crystal  space group  system  method  migration barrier [eV]
Sn  Pm-3n  Sn migration by the vacancy mechanism, path: the easiest  ML-r2SCAN on a learned potential's paths  0.16